Calculated results with some random noise added

## ferroelectric orthorhombic HfO₂, pair made of a Ti atom occupying a Hf lattice site and an O monovacancy
approximate HSE06 results
binding energy E_b (isolated defects minus complex) for Ti_Hf′′ + V_O′′ ⇌ (Ti_Hf–V_O)′′′′: 0 eV

## β-Si₃N₄, pair made of an O atom occupying a N lattice site and a Si-on-N antisite defect
approximate HSE06 results
binding energy E_b (isolated defects minus complex) for Fermi level at the valence band maximum: -0.98 eV